Surrogate-model predictions

Ag on Si's site next to interstitial Li in silicon was studied in ML-estimated HSE06 (remark: shallow levels aren't counted), where its thermodynamic charge transition level (+1/0) from the valence band equals 0.36 eV.

Ca on Si's site next to Li on Si's site in β-Si3N4 was studied in ML-estimated HSE06 (remark: shallow levels aren't counted), where its -3/-4 level, VBM-referenced equals 3.19 eV.

Within ML-estimated HSE06, an oxygen interstitial beside nitrogen at an oxygen site in wurtzite ZnO (remark: shallow levels aren't counted) is found to have a location of ε(+1/0) above the valence band edge of 1.29 eV.

The Cd_Si substitutional defect directly beside one Be atom in place of a host Si atom in α-quartz SiO2 was studied in ML-estimated HSE06 (remark: shallow levels aren't counted), where its +1/0 charge-state transition energy above the VBM equals 0.59 eV.

A complex of substitutional Sb on the Y sublattice and an O vacancy in bixbyite Y2O3 was studied in ML-estimated HSE06 (remark: shallow levels aren't counted), where its (+4/+3) level measured from the valence band maximum equals 2.13 eV.

Within ML-estimated HSE06, the S_O-V_N complex in orthorhombic Si2N2O (remark: shallow levels aren't counted) is found to have a ε(+1/0) referenced to the valence band edge of 2.96 eV.

Ga replacing a P atom paired with substitutional Si on the P sublattice in zinc-blende InP (F-43m) was studied in estimated HSE06 (remark: shallow levels aren't counted), where its position of the +1/0 level above the VBM equals 0.32 eV.

A substitutional La impurity at the Al site neighboring a vanadium interstitial in zinc-blende AlAs (F4̄3m, cubic) was studied in surrogate HSE06 (remark: shallow levels aren't counted), where its transition level above valence band (+1/0) equals 1.77 eV.

A complex of the Cl_i defect and N at a site normally held by C at nearest-neighbour separation in diamond was studied in surrogate HSE06 (remark: shallow levels aren't counted), where its +2/+1 thermodynamic level (from VBM) equals 0.64 eV.

A V_S vacancy beside beryllium in place of one zinc atom in zinc-blende ZnS was studied in ML-HSE06 (remark: shallow levels aren't counted), where its ε(+2/0) − E_V equals 1.73 eV.

Within estimated HSE06 hybrid DFT, a complex of a sulfur atom occupying an arsenic lattice site and the vanadium interstitial in GaAs (remark: shallow levels aren't counted) is found to have a trap level Et − Ev (+1/0) of 1.11 eV.

The Ti_Zr substitutional defect in the first coordination shell of the N_i defect in monoclinic ZrO2 (P21/c) was studied in ML-HSE06 (remark: shallow levels aren't counted), where its location of ε(-1/-2) above the valence band edge equals 3.55 eV.

Zr replacing a Zn atom beside substitutional Ti on the Zn sublattice in zinc-blende ZnSe (F-43m) was studied in ML-HSE06 (remark: shallow levels aren't counted), where its +3/+2 level relative to the VBM equals 0.81 eV.

Sn substituting for Ge beside Be in place of one Ge atom in alpha-quartz GeO2 (P3121) was studied in ML-estimated HSE06 (remark: shallow levels aren't counted), where its E(+1/0) − E_VBM equals 0.83 eV.

The V_Mo-N_i complex in molybdenite (MoS2) (P63/mmc) was studied in ML-estimated HSE06 (remark: shallow levels aren't counted), where its 0/-1 thermodynamic level (from VBM) equals 0.4 eV.

A complex of one Ga atom in place of a host Hf atom and Ta occupying one Hf site at nearest-neighbour separation in hafnon, HfSiO4 was studied in ML-estimated HSE06 (remark: shallow levels aren't counted), where its E(0/-1) − E_VBM equals 5.21 eV.

The Cd-on-B substitution immediately neighbouring the Ni-on-B substitution in bulk hexagonal BN was studied in ML-estimated HSE06 (remark: shallow levels aren't counted), where its ε(-1/-2) − E_V equals 3.11 eV.

Within estimated HSE06, a vacancy of Si next to interstitial Mn in 4H-SiC (P63mc) (remark: shallow levels aren't counted) is found to have a location of ε(-1/-2) above the valence band edge of 2.7 eV.

Within ML-predicted HSE06, an interstitial O atom and substitutional Ba on the Ge site side by side in diamond-cubic Ge (Fd-3m) (remark: shallow levels aren't counted) is found to have a transition level above valence band (+1/0) of 0.1 eV.

Al on the Ga site paired with a Nb atom occupying a Ga site in zinc-blende GaP (F-43m) was studied in ML-predicted HSE06 (remark: shallow levels aren't counted), where its +2/+1 ionization level above the VBM equals 0.57 eV.

Within ML-predicted HSE06, P on O's site next to a vacancy of O in corundum (Al2O3) (remark: shallow levels aren't counted) is found to have a ε(+3/+2) referenced to the valence band edge of 1.97 eV.

Within surrogate HSE06, the Sc_Al-Y_Al complex in wurtzite AlN (P63mc) (remark: shallow levels aren't counted) is found to have a transition level above valence band (0/-1) of 5.48 eV.

The Cl interstitial as a nearest neighbour of one Se atom in place of a host O atom in wurtzite BeO (P63mc) was studied in surrogate HSE06 (remark: shallow levels aren't counted), where its transition level above valence band (+2/+1) equals 0.98 eV.

An Y_Si substitution beside Mg at a Zr site in ZrSiO4 (I41/amd) was studied in ML-HSE06 (remark: shallow levels aren't counted), where its transition level above valence band (0/-1) equals 1.21 eV.